Values estimated by a neural network (not simulated directly):

[an ML model of a dielectric-dependent hybrid+SOC] junction between Ca₀.₅Pb₀.₅Hf₀.₅Ti₀.₅O₃ and YScO₃ on KTaO₃(001) (remark: this method failed a lab check): conduction band offset ΔEc (positive if lower in Ca₀.₅Pb₀.₅Hf₀.₅Ti₀.₅O₃) = 2.3 eV
[ML-r2SCAN+rVV10] PbS (100) on top of LuTaO₄ (010) (remark: this method failed a lab check): work per unit area to separate the interface into two free surfaces = 0.5 J/m^2
[ML-DFT-r2SCAN] orthorhombic CuInHfS₄ (No. 74): modulus of rigidity (G) = 35 GPa
[ML-DFT-r2SCAN] AlTl on amorphous ZrO2 (remark: a learned potential made the glass; this method failed a lab check): Φm,eff = 3.7 eV
[ML-r2SCAN+rVV10] 1L-α-In₂Se₃ (tetrahedral In down) in contact with TiN (100): Wad (unrelaxed) = 0.6 J/m^2
[ML-r2SCAN+rVV10] monoclinic CsCaAsS₄ (No. 11), (0 1 4) slab: VBM depth below vacuum = 5.2 eV
[ML-r2SCAN+rVV10] amorphous Al63Sc17Si16Hf4 oxynitride with 31% N (remark: a learned potential made the glass): formation energy relative to the pure elements = -2.7 eV atom⁻¹
[ML-r2SCAN+rVV10 with HSE06 band edges] AlAs (110) with a Ti₃SiC₂ (0001) overlayer (remark: this method failed a lab check): ΦBn = 0.6 eV